Machine-learning estimates for known or invented materials

- BaZnOS(011) grown on Ba<sub>3</sub>Nb<sub>2</sub>O<sub>8</sub>(01-12): ML-r²SCAN+rVV10 with HSE06 band edges valence offset (film less substrate) 2.44 eV
- amorphous Al71B22Ge7 oxide: ML-r²SCAN+rVV10 (remark: a learned potential made the glass) formation energy -2.93 eV/atom
- BeSiGeAsP<sub>2</sub> in P1, No. 1, vacant P site: ML-HSE (remark: further charges may be stable) transition level above valence band (0/-1) 0.85 eV
- LiMg<sub>2</sub>C<sub>3</sub>H in P4/mbm, No. 127, (100) face, from the bulk band edges: ML-HSE ionization potential 2.99 eV